Surrogate-model predictions

{"compound": "disilicon dinitride oxide (Si2N2O)", "space_group": "Cmc21, No. 36", "system": "N-vacancy-assisted migration of N-site C, orthorhombic, charge state 0", "method": "estimated r²SCAN", "migration barrier [eV]": 4.58}
{"compound": "zinc-blende boron nitride", "system": "Ga–O complex (Ga_N–O_N)", "method": "surrogate HSE", "binding energy E_b (Ga_N[-1] + O_N[+1] → (Ga_N–O_N)[0], positive if bound) [eV]": 1.24}
{"compound": "tin dioxide (SnO2)", "space_group": "P42/mnm, No. 136", "system": "interstitial N (N_i) diffusion, rutile, charge state +5", "method": "ML-predicted r²SCAN", "migration barrier [eV]": 1.08}
{"compound": "3C-silicon carbide", "system": "As–Co complex (As_C–Co_i)", "method": "ML-HSE", "binding energy E_b (As_C[+1] + Co_i[+1] + e⁻ → (As_C–Co_i)[+1], positive if bound) [eV]": -0.4}
{"compound": "alpha-gallium nitride", "system": "Sr–C complex (Sr_Ga–C_i)", "method": "estimated HSE", "binding energy E_b (neutral defects, positive if bound) [eV]": 2.29}
{"compound": "A-lanthana", "system": "Al–Cu complex (Al_La–Cu_i)", "method": "surrogate HSE", "binding energy E_b (Al_La[+1] + Cu_i[+2] → (Al_La–Cu_i)[+3], positive if bound) [eV]": 0.7}
{"compound": "ordered Hf0.5Zr0.5O2", "space_group": "Pc, No. 7", "system": "Mg–H complex (Mg_Hf–H_i), chemically ordered alloy", "method": "ML-predicted HSE", "binding energy E_b (Fermi level at the host's own trapped hole's level, positive if bound) [eV]": 0.37}
{"compound": "m-hafnia", "system": "Be–Lu complex (Be_Hf–Lu_Hf)", "method": "ML-estimated HSE", "binding energy E_b (Be_Hf[+1] + Lu_Hf[-1] → (Be_Hf–Lu_Hf)[0], positive if bound) [eV]": 1.1}
{"compound": "cadmium telluride (CdTe)", "space_group": "F-43m, No. 216", "system": "Te-vacancy-assisted migration of Te-site S, zinc-blende, charge state -2", "method": "estimated HSE", "migration barrier [eV]": 1.92}
{"compound": "yttrium oxyfluoride (YOF)", "space_group": "R-3m, No. 166", "system": "interstitial Na (Na_i) diffusion, rhombohedral, charge state +1", "method": "ML-estimated r²SCAN", "migration barrier [eV]": 1.4}
{"compound": "cuprite copper(I) oxide", "system": "K–Y complex (K_Cu–Y_Cu)", "method": "ML-HSE", "remark": "shallow levels aren't counted", "ε(+2/+1) − E_v [eV]": 1.26}
{"compound": "β-Ga2O3", "space_group": "C2/m", "system": "Se on O's site next to interstitial C", "method": "estimated HSE", "remark": "shallow levels aren't counted", "ε(+2/+1) − E_v [eV]": 2.42}
{"compound": "monoclinic zirconium dioxide", "space_group": "P21/c, No. 14", "system": "Ge–C complex (Ge_Zr–C_i)", "method": "ML-HSE", "binding energy E_b (Ge_Zr[-2] + C_i[-2] → (Ge_Zr–C_i)[-4], positive if bound) [eV]": -0.13}
{"compound": "aluminum nitride (AlN)", "space_group": "P63mc, No. 186", "system": "Al-vacancy-assisted migration of Al-site Cd, wurtzite, charge state -4", "method": "estimated r²SCAN", "migration barrier [eV]": 2.4}
{"compound": "IGZO (InGaZnO4)", "space_group": "P2/m, No. 10", "system": "Zr–O complex (Zr_In–O_i), chemically ordered alloy", "method": "ML-HSE", "remark": "shallow levels aren't counted", "ε(+1/-1) − E_v [eV]": 2.35}
{"compound": "bixbyite indium(III) oxide", "space_group": "Ia-3, No. 206", "system": "Mg–Cl complex (Mg_In–Cl_i)", "method": "ML-estimated HSE", "remark": "shallow levels aren't counted", "ε(+1/0) − E_v [eV]": 0.45}
{"compound": "antiferrodistortive STO", "system": "C–Li complex (C_Ti–Li_Sr)", "method": "estimated HSE", "remark": "shallow levels aren't counted", "acceptor ionization energy (0/-1) [eV]": 0.6}
{"compound": "zinc-blende gallium arsenide", "space_group": "F-43m, No. 216", "system": "C–Ga complex (C_As–Ga_As)", "method": "ML-HSE", "remark": "shallow levels aren't counted", "ε(-1/-2) − E_v [eV]": 0.78}
{"compound": "α-quartz SiO2", "space_group": "P3221", "system": "As on O's site next to interstitial O", "method": "ML-HSE", "remark": "shallow levels aren't counted", "ε(+1/0) − E_v [eV]": 3.32}
{"compound": "zinc-blende gallium phosphide", "system": "Ge–Na complex (Ge_Ga–Na_Ga)", "method": "surrogate HSE", "remark": "shallow levels aren't counted", "acceptor ionization energy (0/-1) [eV]": 0.3}
{"compound": "alpha-quartz germania", "space_group": "P3121, No. 152", "system": "Hf–S complex (Hf_Ge–S_O)", "method": "ML-estimated HSE", "remark": "shallow levels aren't counted", "ε(+3/+2) − E_v [eV]": 0.73}
{"compound": "α-aluminum oxide", "system": "W–H complex (W_Al–H_i)", "method": "ML-predicted HSE", "binding energy E_b (W_Al[-2] + H_i[-1] → (W_Al–H_i)[-3], positive if bound) [eV]": 0.27}
{"compound": "wurtzite zinc oxide", "space_group": "P63mc, No. 186", "system": "Ga–C complex (Ga_Zn–C_i)", "method": "estimated HSE", "binding energy E_b (E_F at midgap, positive if bound) [eV]": -0.5}
{"compound": "zinc-blende Si0.5Ge0.5", "space_group": "F-43m, No. 216", "system": "P–Pd complex (P_Ge–Pd_Si), chemically ordered alloy", "method": "estimated HSE", "binding energy E_b (P_Ge[+1] + Pd_Si[-2] → (P_Ge–Pd_Si)[-1], positive if bound) [eV]": 1.13}